## NaSc7Rb2Si6As4 (R3m), (01-12) surface
ML-DFT-r2SCAN results
specific surface energy: 0.66 J/m²

## BiMg₂O₂(VO₄) (Cmcm, no. 63), (221) facet
ML-r2SCAN+rVV10 results
specific surface energy: 1.00 J/m²

## CuZr₆Br₁₂ (R3̄, no. 148), (112̄0) facet
ML-r2SCAN+rVV10 results
specific surface energy: 0.21 J/m²

## Rb₄HfSe₄ (Immm, no. 71), (103) facet
ML-r2SCAN+rVV10 results
specific surface energy: 0.26 J/m²

## SrSc₂Ga₂ (Fddd, no. 70), (010) facet
ML-DFT-r2SCAN results
specific surface energy: 0.98 J/m²

## Sr5BiP2F (P63), (10-10) surface
ML-DFT-r2SCAN results
specific surface energy: 0.65 J/m²

## CdZnSe₂ (P4̄m2, no. 115), (111) facet
ML-r2SCAN+rVV10 results
specific surface energy: 0.57 J/m²

## Mg₄(S₂Se₆)₃ (P2₁/c, no. 14), (001) facet
ML-r2SCAN+rVV10 results
specific surface energy: 0.19 J/m²

## RbZnN (P6₃/mmc, no. 194), (101̄0) facet
ML-DFT-r2SCAN results
specific surface energy: 0.39 J/m²

## Cd₂HgTe₃ (Cc, no. 9), (010) facet
ML-DFT-r2SCAN results
specific surface energy: 0.22 J/m²

## LiNiAlBr₆ (P312, no. 149), (112̄2) facet
ML-DFT-r2SCAN results
specific surface energy: 0.17 J/m²

## Rb7Ge4 (C2/m), (112) surface
ML-DFT-PBEsol results
specific surface energy: 0.18 J/m²

## La₂ScAs₄ (P4/mbm, no. 127), (102) facet
ML-DFT-r2SCAN results
specific surface energy: 0.73 J/m²

## Mg₅Sn₃O (P6₃/mcm, no. 193), (0001) facet
ML-DFT-PBEsol results
specific surface energy: 0.56 J/m²

## YCo₃Cu₂ (P6/mmm, no. 191), (202̄1) facet
ML-DFT-r2SCAN results
specific surface energy: 1.86 J/m²

## Y₃GaC (Pm3̄m, no. 221), (110) facet
ML-r2SCAN+rVV10 results
specific surface energy: 1.46 J/m²